Machine-learning estimates for possibly hypothetical materials.

| Compound | Symmetry | Method | Result |
|---|---|---|---|
| LaSrB3O7 | Cmme, #67 | ML-r2SCAN | mean sound speed 5.25 km/s |
| NiAl6 | Cmcm, #63 | ML-r2SCAN | resistivity times mean free path along best axis 8.9 ×10⁻¹⁶ Ω m² |